Cr(110) on Hf-ended SrHfO3(101) (orthorhombic perovskite structure) / ML-r2SCAN+rVV10 with HSE06 band edges / n-type SBH: 2.0 eV
Re(0001) on Nb2O5(100) / ML-r2SCAN+rVV10 with HSE06 band edges / n-type SBH: 0.7 eV